Estimates, from a fitted model

# ML-estimated band gap [electronvolts]; ML-estimated total thermal conductivity [W/(m K)]
Zn12Si17Er8S58 is 3.09 1.3
Zr0.31Ti0.69S3 is 1.22 3.0
K0.5Rb0.5GdC2O6 is 5.78 1.7
Zn0.6Ca0.4OP0.02 is 3.93 4.1
NaP1.6V0.4I3O13 is 2.68 1.4
AlAs0.75V0.25O4 is 3.89 3.9
AgDyEuS3 is 1.96 1.2
Sn0.06Ga0.94Se is 1.92 5.6
In0.1Al0.9As is 2.22 18
PrK2SbSe4 is 1.54 0.75
NiSm2SrO5 (space group Immm, no. 71) is 2.45 2.4
BeHo2Na2O2F6 is 7.98 1.7
Mo4SmLa4RbO16 is 1.04 2.0
Zr3SnO8 is 5.00 5.1
LiAlMnO4 is 2.29 5.1
Al0.6Co0.4O2H is 3.37 5.5
RuCo5Nb3O16 is 1.66 2.9
Li1.36Ni0.7742K0.0158N is 1.02 6.9
ZrO2C2Se2 is 2.27 3.1
Ba3Gd2O5F2 is 5.26 1.4
Ba0.1Sr0.9TlPS4 (space group Pnma) is 2.97 0.69
Pb3Bi10Ba6S24 is 0.98 0.60
LiIn2Cu0.2Tl0.8Se4 is 1.72 0.9
Re3ICl6 is 2.25 1.5
AlTlS2 is 2.74 1.1
ScW3PO13 is 4.00 2.6
Sr0.7Mg0.3Te is 3.02 1.9
NbAgN2 is 1.52 7.4
SnCoAg2Se4 is 1.02 0.65
ZnSr3Si4As8 is 1.38 2.3
Ga4CdP4S is 2.25 11
Ag2SrSnSe0.12Te3.88 is 0.76 0.42